# Output of a DFT surrogate (not calculations)

ML-DFT-r2SCAN run on YPdPt4 in F-43m, #216 finished: V/N = 17.4 Å³/atom
ML-DFT-r2SCAN run on Zr2Mg3Pt in P63/mmc finished: Q_LSP (−ε′/ε″) at 633 nm = 0.29
ML-r²SCAN with HSE06 band edges run on PrHo3S6 in P21/m, Ho vacancy, in the growth that favours it most (remark: further charges may be stable) finished: ΔE_f(q = 0) with the Fermi energy at the VBM = 2.76 eV
ML-DFT-r2SCAN run on Mg2CuGe6 in C2/m, #12 finished: ρλ = 25.2 ×10⁻¹⁶ Ω m²